{"compound": "MgAg6Ga8", "space_group": "R-3", "method": "ML-DFT (r2SCAN)", "−ε_1/ε_2 at 633 nm": 0.79}
{"compound": "SrCu4Ge2", "space_group": "Cmmm", "method": "ML-DFT (r2SCAN)", "−ε_1/ε_2 at 633 nm": 0.28}
{"compound": "PdCuGa6", "space_group": "R-3m", "method": "ML-DFT (r2SCAN)", "−ε_1/ε_2 at 633 nm": 0.61}
{"compound": "BaO2Cu3", "space_group": "P6/mmm", "method": "ML-DFT (r2SCAN)", "−ε_1/ε_2 at 633 nm": 0.01}
{"compound": "SrAgGe", "space_group": "Immm", "method": "ML-DFT (r2SCAN)", "−ε_1/ε_2 at 633 nm": 0.01}
{"compound": "MgPt2Zn5", "space_group": "Immm", "method": "ML-DFT (r2SCAN)", "−ε_1/ε_2 at 633 nm": 0.84}
{"compound": "Cu2AuZn7", "space_group": "Cm", "method": "ML-DFT (r2SCAN)", "−ε_1/ε_2 at 633 nm": 0.82}
{"compound": "La3Zr3MnFe2", "space_group": "Cmc21", "method": "ML-DFT (r2SCAN)", "−ε_1/ε_2 at 633 nm": 0.15}
{"compound": "Mg4AlIn9Ag2Te2", "space_group": "P-31m", "method": "ML-DFT (r2SCAN)", "−ε_1/ε_2 at 633 nm": 0.74}
{"compound": "MgTi3Zn6", "space_group": "P21/m", "method": "ML-DFT (r2SCAN)", "−ε_1/ε_2 at 633 nm": 0.05}
{"compound": "Sr2Co12Pt5", "space_group": "R-3m", "method": "ML-DFT (r2SCAN)", "−ε_1/ε_2 at 633 nm": 0.23}
{"compound": "Zn3Ge2BPt3Rh", "space_group": "P-62m", "method": "ML-DFT (r2SCAN)", "−ε_1/ε_2 at 633 nm": 0.06}